Estimates from a network trained on simulations for known or invented materials:

[ML-r²SCAN] tetragonal Ca2AlO3F [P4/nmm]: shear modulus = 75 GPa
[ML-r²SCAN] triclinic Mn2MoO3(SeO3)3 [P-1]: shear modulus = 25.5 GPa